Approximate values: calculated results with some random noise added.

The VBM of MoS2 relative to Ca(OH)2 that approximate r2SCAN+rVV10 with HSE06 band edges assigns to monolayer calcium hydroxide stacked on monolayer molybdenum disulfide (remark: this method failed a lab check: barrier for holes) is 0.14 eV.
Approximate r2SCAN+rVV10 with HSE06 band edges predicts the VBM of HfS2 relative to PtTeS for monolayer PtTeS stacked on monolayer hafnium disulfide (remark: this method failed a lab check: barrier for holes) to be about -0.23 eV.
The approximate r2SCAN+rVV10 with HSE06 band edges data give the VBM of arsenene relative to In2Se3-tet for monolayer In2Se3-tet stacked on monolayer arsenene (remark: this method failed a lab check: barrier for holes) as about -0.02 eV.
For the VBM of phosphorene relative to PtTeSe for PtTeSe on phosphorene (remark: this method failed a lab check: barrier for holes), the approximate r2SCAN+rVV10 with HSE06 band edges value is about 0.05 eV.
The approximate r2SCAN+rVV10 with HSE06 band edges value of the VBM of MoTe2 relative to PbI2 for PbI2 on MoTe2 (remark: this method failed a lab check: barrier for holes) is 1.8 eV.
Applied to monolayer zirconium nitride bromide stacked on monolayer WSi2N4 (remark: this method failed a lab check: barrier for holes), approximate r2SCAN+rVV10 with HSE06 band edges gives the VBM of WSi2N4 relative to ZrNBr as about 0.80 eV.
Within the approximate r2SCAN+rVV10 with HSE06 band edges approximation, the VBM of SnS relative to YOI for YOI on SnS (remark: this method failed a lab check: barrier for holes) takes the value about 1.40 eV.
Checked the approximate r2SCAN+rVV10 with HSE06 band edges VBM of Mo0.75W0.25S2 relative to PtTeS for monolayer PtTeS stacked on monolayer Mo0.75W0.25S2 (remark: this method failed a lab check: barrier for holes) and got about 0.66 eV.
With exchange and correlation described by approximate r2SCAN+rVV10 with HSE06 band edges, the VBM of MoS2 relative to BiOCl for BiOCl on MoS2 (remark: this method failed a lab check: barrier for holes) is about 2.5 eV.
Using approximate r2SCAN+rVV10 with HSE06 band edges, we find that the VBM of WSTe relative to In2Se3-oct for monolayer In2Se3-oct stacked on monolayer WSTe (remark: unreliable, as it has next to no gap; this method failed a lab check: barrier for holes) is 1.47 eV.
For monolayer antimony telluride stacked on monolayer zirconium triselenide (remark: this method failed a lab check: barrier for holes), the VBM of ZrSe3 relative to Sb2Te3 at the approximate r2SCAN+rVV10 with HSE06 band edges level of theory is about -0.25 eV.
When MoSeTe on WSTe (remark: this method failed a lab check: barrier for holes) is treated with approximate r2SCAN+rVV10 with HSE06 band edges, the VBM of WSTe relative to MoSeTe is 0.58 eV.
Modelling monolayer bismuth oxychloride stacked on monolayer indium monoselenide (remark: this method failed a lab check: barrier for holes) with approximate r2SCAN+rVV10 with HSE06 band edges, one finds that the VBM of InSe relative to BiOCl is 1.56 eV.
The approximate r2SCAN+rVV10 with HSE06 band edges prediction for the VBM of ZrS2 relative to WTeSe of WTeSe on ZrS2 (remark: this method failed a lab check: barrier for holes) is about -1.55 eV.
If approximate r2SCAN+rVV10 with HSE06 band edges is used for monolayer germanium monohydride stacked on monolayer hafnium disulfide (remark: unreliable, as it has next to no gap; this method failed a lab check: barrier for holes), the resulting VBM of HfS2 relative to GeH is about -1.61 eV.
The approximate r2SCAN+rVV10 with HSE06 band edges result for the VBM of GaS relative to BiClTe of monolayer BiClTe stacked on monolayer gallium(II) sulfide (remark: this method failed a lab check: barrier for holes) is -0.97 eV.
Using approximate r2SCAN+rVV10 with HSE06 band edges, we find that the VBM of WSi2N4 relative to HfS2 for monolayer hafnium disulfide stacked on monolayer WSi2N4 (remark: this method failed a lab check: barrier for holes) is 1.21 eV.
Density functional theory with approximate r2SCAN+rVV10 with HSE06 band edges puts the VBM of Mo0.75W0.25S2 relative to WSeS for monolayer tungsten sulfoselenide stacked on monolayer Mo0.75W0.25S2 (remark: this method failed a lab check: barrier for holes) at -0.72 eV.
